Values estimated by a neural network for real and hypothetical materials (not first-principles results):

formula, space group, case, method, remark, result
"a-Fe-Co-Zr-B (26 at.% Co, 8 at.% Zr and 7 at.% B, balance Fe)", -, -, ML-DFT (r2SCAN), a learned potential made the glass, formation energy 0.03 eV/atom
glassy aluminum strontium oxide (Al0.67Sr0.33O1.335), -, -, ML-r2SCAN+rVV10, a learned potential made the glass, formation energy -3.26 eV/atom
Mn7Ir, Fm-3m, -, ML-DFT (r2SCAN), -, estimated band gap 0.00 eV
amorphous Zr61Ni26Te13 oxide, -, -, ML-r2SCAN+rVV10, a learned potential made the glass, density 5.51 g/cm³
P-3m1 SrZn2As2(10-11)/I-42d CuAlS2(103) heterojunction, -, -, ML-r2SCAN+rVV10 with HSE06 band edges, -, valence offset (film less substrate) 1.40 eV
Al4BiSb3(01-12), R3m, from the bulk band edges, ML-hybrid DFT (HSE06), -, ionization energy 4.96 eV
RhZnIn2(111), P4_2/mnm, -, ML-RPBE, -, adsorption energy of CO by RPBE -1.31 eV
TlInS2(110), I4/mcm, -, "ML-BEEF-vdW, on RPBE's structures", -, adsorption energy of O by BEEF-vdW 1.89 eV
Zn6Ga3Ag3Te8Se4, P-3m1, -, ML-HSEsol, -, estimated band gap 0.40 eV
LaCoRh2B, Cmmm, -, ML-DFT (r2SCAN), -, shear modulus 64 GPa
TmHf2Ru3, P4/mmm, (100) surface, ML-DFT (r2SCAN), -, surface energy 2.54 J/m2
Al0.8125Ga0.1875As/Hg0.25Mg0.75S heterojunction on GaAs(001), -, -, ML-HSE06 + spin-orbit coupling, this method failed a lab check, electron barrier from the first layer into the second -0.61 eV
In0.5Al0.5As0.5625P0.4375/In0.125Al0.5Ga0.375As on InP(001), -, -, ML-HSE06 + spin-orbit coupling, this method failed a lab check, hole barrier from the first layer into the second -0.26 eV
SiMn/a-Al2O3 interface, -, -, ML-DFT (r2SCAN), a learned potential made the glass, unrelaxed work of separation 1.01 J/m²
Re(0001)/Zr-terminated orthorhombic perovskite-type CaZrO3(010), -, -, ML-r2SCAN+rVV10 with HSE06 band edges, -, electron barrier 2.17 eV
Na(110)/zinc blende-type BP(110), -, -, ML-r2SCAN+rVV10, this method failed a lab check, work of separation 1.22 J/m²
SrSnO3/Ca0.5Pb0.5SnO3 heterojunction on BiScO3(001), -, -, an ML model of a dielectric-dependent hybrid + spin-orbit coupling, this method failed a lab check, hole barrier from the first layer into the second -1.38 eV
Cs3ZnH5, I4/mcm, Ni on Zn's site, ML-hybrid DFT (HSE06), further charges may be stable, transition level above valence band (+1/0) 0.69 eV
ErPtAu, I4mm, -, ML-DFT (r2SCAN), 4f levels left out, estimated band gap 0.00 eV
MgInAs, P21/m, (101) surface, ML-r2SCAN+rVV10, -, work function 3.79 eV
SrAgCuSe2, C2/m, -, ML-r2SCAN+rVV10, -, shear modulus 20.8 GPa
glassy La-Li-O (cation ratio La:Li = 77:23), -, -, ML-r2SCAN with HSE06's shift, a learned potential made the glass; this method failed a lab check, estimated Tauc gap 4.78 eV
V3IrRu3W6, I-42m, -, ML-DFT (r2SCAN), -, bulk modulus 301 GPa
HfCoPd2, P4/mmm, (111) surface, ML-RPBE, -, adsorption energy of H by RPBE -0.64 eV